Learned estimates of DFT results for materials that may not exist (not calculations).

According to ML-DFT-r2SCAN, Sr3UN4 [Fmm2] (remark: without LO-TO splitting) has a maximum zone-center phonon frequency (no LO-TO splitting) of 648 cm^-1.
At the ML-DFT-r2SCAN level, Bi2 C3 Cu5 Nb5 O25 [P1] (remark: without LO-TO splitting) shows a maximum zone-center phonon frequency (no LO-TO splitting) of 1510 cm^-1.
According to ML-r2SCAN+U, Ba1 In2 K3 Mn2 O10 [P-1] (remark: without LO-TO splitting) has a maximum zone-center phonon frequency (no LO-TO splitting) of 785 cm^-1.
According to ML-DFT-r2SCAN, Cu1 S8 Sb4 Zn1 [F-43m] (remark: without LO-TO splitting) has a maximum zone-center phonon frequency (no LO-TO splitting) of 322 cm^-1.
According to ML-r2SCAN+U, Cl4 Rb1 U1 [C2/c] (remark: without LO-TO splitting) has a maximum zone-center phonon frequency (no LO-TO splitting) of 246 cm^-1.
At the ML-DFT-r2SCAN level, Mg3 O2 Os2 Sr2 [I4/mmm] (remark: without LO-TO splitting) shows a maximum zone-center phonon frequency (no LO-TO splitting) of 479 cm^-1.
According to ML-DFT-r2SCAN, Ag1 Ba2 Cs1 Ho2 O5 [P1] (remark: without LO-TO splitting) has a maximum zone-center phonon frequency (no LO-TO splitting) of 577 cm^-1.
According to ML-r2SCAN+U, Mg14InZnO16 [Pbam] (remark: without LO-TO splitting) has a maximum zone-center phonon frequency (no LO-TO splitting) of 633 cm^-1.